ML estimates (not first-principles results):

When YBe2Ge2 (P-3m1) is calculated with ML-DFT-r2SCAN (remark: probably metallic, and in good metals electrons carry most of the heat), the amorphous limit of the lattice thermal conductivity is 1.00 W/m·K. We ran ML-DFT-r2SCAN on Ba2AuBe (Amm2) (remark: probably metallic, and in good metals electrons carry most of the heat) and found that its amorphous limit of the lattice thermal conductivity is 0.232 W/m·K. We ran ML-DFT-r2SCAN on ScFe2As2 (I4/mmm) (remark: probably metallic, and in good metals electrons carry most of the heat) and found that its amorphous limit of the lattice thermal conductivity is 0.86 W/m·K. When Sc6C2PS3 (Fmm2) is calculated with ML-DFT-r2SCAN (remark: probably metallic, and in good metals electrons carry most of the heat), the amorphous limit of the lattice thermal conductivity is 1.56 W/m·K. When V4ZnGaN2 (P-6m2) is calculated with ML-DFT-r2SCAN (remark: probably metallic, and in good metals electrons carry most of the heat), the amorphous limit of the lattice thermal conductivity is 1.66 W/m·K. We ran ML-r2SCAN+rVV10 on Ba3Cd3As2P4 (P-62m) and found that its amorphous limit of the lattice thermal conductivity is 0.542 W/m·K. We ran ML-DFT-r2SCAN on ScMn7Co7O (I4/mcm) (remark: probably metallic, and in good metals electrons carry most of the heat) and found that its amorphous limit of the lattice thermal conductivity is 1.29 W/m·K. We ran ML-r2SCAN+U+rVV10 on SrMn5Cl12 (C2/m) and found that its amorphous limit of the lattice thermal conductivity is 0.506 W/m·K.